These calculated values have been blurred a little, so none is exact.

For a system consisting of substitutional As on Si site 1 (4 Ti and 1 Si neighbors) in the film of the amorphous Ti0.50Si0.50/Si contact (sample 1), the approximate HSE06 + spin-orbit coupling ΔSBH for electrons is about -0.02 eV.
Entry for Sb for Si in the film (site 22, with 5 Ti and 2 Si as neighbours) at a contact of amorphous Ti0.50Si0.50 on Si, wide sample 6: approximate r²SCAN (Ansatz, on VASP's structure, spin orbit: False) ΔSBH for electrons = 0.0 eV.
[approximate r²SCAN (VASP, relaxed, spin orbit: False)] The ΔSBH for electrons for the In-for-Si substitution at plane 4, site 1 (4-fold coordinated by Si) in a-Mo0.33Si0.67-on-Si contact sample 4 is about 0.28 eV.
What does approximate r²SCAN (VASP, relaxed) give for the ΔSBH for electrons of B for Si in plane 2 (site 2, with 1 Ti and 3 Si as neighbours) at a contact of amorphous Ti0.50Si0.50 on Si, sample 16? 0.0 eV.
Result for substitutional Sn on Si site 3 (5 Ti and 2 Si neighbors) in the film of the amorphous Ti0.50Si0.50/Si contact (sample 23), approximate r²SCAN (VASP, relaxed) level, ΔSBH for electrons: -0.24 eV.
Q: What is the approximate HSE06 + spin-orbit coupling ΔSBH for electrons for the Ga-for-Si substitution at plane 3, site 1 (4-fold coordinated by Si) in a-Ti0.50Si0.50-on-Si contact sample 11? A: 0.40 eV.
Approximate HSE06 + spin-orbit coupling puts the ΔSBH for electrons for the As-for-Si substitution at plane 4, site 1 (4-fold coordinated by Si) in a-Ni0.50Si0.50-on-Si contact sample 1 at -0.9 eV.
With approximate r²SCAN (VASP, relaxed, spin orbit: False), the ΔSBH for electrons for substitutional In on Si site 3 (2 Ti and 3 Si neighbors) in layer 2 of the a-Ti0.50Si0.50/Si interface (sample 9) is 0.08 eV.
For the ΔSBH for electrons for Se substituting for Ge in plane 3 (site 3, 3 Ge and 1 Si neighbors) at the a-Ti0.62(Si,Ge)0.38/Si0.5Ge0.5 interface, sample 4, the approximate r²SCAN (Ansatz, on VASP's structure, k points: 4) value is about -0.3 eV.
